Task: estimate the ML-GGA-PBEsol result for the (11-21) surface plane of hexagonal Sc3RhAl3Ge2 (space group P-62m).
Answer: surface formation energy 1.55 J m-2

Q: What does ML-r2SCAN+rVV10 give for the (001) surface of Cd30GeSe21S11 (space group Cm)?
A: The surface formation energy is 0.54 J m-2.

Q: What does ML-GGA-PBEsol give for the (21-30) surface plane of hexagonal Au2Pd3Be (space group P63/mmc)?
A: The surface formation energy is 1.57 J m-2.

Q: What does ML-r²SCAN give for the (100) surface plane of orthorhombic ScMoN3 (space group Ama2)?
A: The surface formation energy is 1.03 J m-2.

Q: What does ML-r²SCAN give for the (210) surface plane of tetragonal LaPt5Ru (space group P4/mmm)?
A: The surface formation energy is 1.42 J m-2.

Task: estimate the ML-r2SCAN+rVV10 result for the (100) surface plane of orthorhombic MgSnSe3 (space group Pnma).
Answer: surface formation energy 0.34 J m-2

Task: estimate the ML-r2SCAN+U result for the (110) surface of Li4MnW3O12 (space group P2).
Answer: surface formation energy 0.79 J m-2

Q: What does ML-r2SCAN+rVV10 give for the (110) surface plane of monoclinic ordered MoTe1.5Se0.5 (space group Pm)?
A: The surface formation energy is 0.82 J m-2.

Q: What does ML-r²SCAN give for the (100) surface of Zr3O4Te2 (space group I4/mmm)?
A: The surface formation energy is 0.57 J m-2.

Q: What does ML-r²SCAN give for the (11-20) surface of RaBa7Al12O24Se2 (space group R3m)?
A: The surface formation energy is 1.16 J m-2.

Q: What does ML-r²SCAN give for the (013) surface plane of orthorhombic TaWB (space group Fmmm)?
A: The surface formation energy is 3.48 J m-2.

Task: estimate the ML-r²SCAN result for the (131) surface plane of monoclinic Ca2Pd6Sn (space group C2/m).
Answer: surface formation energy 1.13 J m-2

Task: estimate the ML-r²SCAN result for the (01-11) surface plane of trigonal CaLa2Al2TiO9 (space group P3c1).
Answer: surface formation energy 1.52 J m-2

Q: What does ML-r²SCAN give for the (001) surface plane of orthorhombic HfZr2Co (space group Cmcm)?
A: The surface formation energy is 1.85 J m-2.

Q: What does ML-RPBE give for the (012) surface plane of orthorhombic BiGa2Te3 (space group Immm)?
A: The surface formation energy is 0.06 J m-2.

Task: estimate the ML-r2SCAN+rVV10 result for the (118) surface plane of tetragonal Zn2BeSe3 (space group I-4m2).
Answer: surface formation energy 0.61 J m-2

Q: What does ML-r²SCAN give for the (01-12) surface of Al3Ir2 (space group R-3m)?
A: The surface formation energy is 1.69 J m-2.

Task: estimate the ML-r²SCAN result for the (111) surface plane of orthorhombic HfTa4B6 (space group Cmmm).
Answer: surface formation energy 3.24 J m-2

Task: estimate the ML-r²SCAN result for the (0001) surface of Sc8Ga7B3W18C4 (space group R3m).
Answer: surface formation energy 2.26 J m-2

Q: What does ML-r²SCAN give for the (01-11) surface plane of trigonal bismuth oxyselenide (space group P3)?
A: The surface formation energy is 0.34 J m-2.

Q: What does ML-r²SCAN give for the (20-1) surface plane of monoclinic Sr2Zr2Ru3 (space group C2/m)?
A: The surface formation energy is 0.66 J m-2.

Q: What does ML-r2SCAN+rVV10 give for the (11-20) surface of LiMnTe2 (space group P3m1)?
A: The surface formation energy is 0.40 J m-2.

Q: What does ML-r²SCAN give for the (010) surface plane of monoclinic Sc3SeS3 (space group Cm)?
A: The surface formation energy is 0.62 J m-2.

Task: estimate the ML-r2SCAN+U result for the (11-2) surface of Na2MgSiO4 (space group Pc).
Answer: surface formation energy 0.99 J m-2

Task: estimate the ML-r²SCAN result for the (01-18) surface plane of rhombohedral TiMn3C4 (space group R3m).
Answer: surface formation energy 1.95 J m-2

Q: What does ML-r²SCAN give for the (0001) surface of Cs5K3In2Re6O29 (space group R-3m)?
A: The surface formation energy is 0.17 J m-2.

Task: estimate the ML-r²SCAN result for the (100) surface plane of monoclinic K2Cd2O3 (space group P21/c).
Answer: surface formation energy 0.54 J m-2

Task: estimate the ML-r²SCAN result for the (0001) surface of AgAcCr2O8 (space group R32).
Answer: surface formation energy 0.39 J m-2

Q: What does ML-r²SCAN give for the (061) surface plane of orthorhombic Mg2Zn2In (space group Cmmm)?
A: The surface formation energy is 0.72 J m-2.

Task: estimate the ML-r²SCAN result for the (011) surface of Ti2Nb5Cu8Te2 (space group Amm2).
Answer: surface formation energy 1.43 J m-2

Task: estimate the ML-r²SCAN result for the (110) surface of Cu3Au2Zn8 (space group Cmmm).
Answer: surface formation energy 1.04 J m-2

Q: What does ML-r2SCAN+rVV10 give for the (001) surface plane of tetragonal BaCaMg (space group P4/nmm)?
A: The surface formation energy is 0.37 J m-2.